Estimates, from a fitted model

Table. ML-estimated enthalpy of formation from the elements [eV/atom].
CaUO4 [Pbcn] is -3.4
Rb2USe4 is -1.4
ThC0.9306N0.0594 [Fm-3m] is -0.69
Y2.89Th0.11Fe5O12 is -2.6
FeU2KO8 [C2/m] is -2.9
Th5S3 [P6_3/mcm] is -1.5